Approximate values from a learned model for known or invented materials.

* SrLaCrSnO6 in Pc, (10-1) surface, from the bulk band edges: ML-r²SCAN+U valence band maximum below the vacuum level 5.21 eV